Compound	Space group	Method	Refractive index
Al2 Ba3 O12 Si3	Ia-3d, #230	ML-r²SCAN	1.80
Cu1 F5 Fe1	P4/n, #85	ML-r²SCAN and HSE06	1.598
Cr1 N3 Y1	Cmcm, #63	ML-HSE06	2.97
Ag1 Cu2 Fr1 Se2	C2/m, #12	ML-HSE06	2.13
silver(I) hexafluorophosphate	Pmma, #51	ML-r²SCAN	1.443
Ac1 B1 Ba1 S4	P2_1/m, #11	ML-r²SCANh, of the electrons alone, at long wavelengths	2.25
Cd1 K1 Pr1 Te3	P1, #1	ML-HSE06	2.51
magnesium silicon nitride	Pna2_1, #33	ML-r²SCAN, of the electrons alone, at long wavelengths	2.04
MgCO3·5H2O	P1	ML-HSE06	1.484
F4 S2 W1	P-1, #2	ML-HSE06	1.82
NiGaAlO4	Imma	ML-HSE06	1.89
Ag1 O5 Sb1 Sn1	C2/c, #15	ML-HSE06	1.96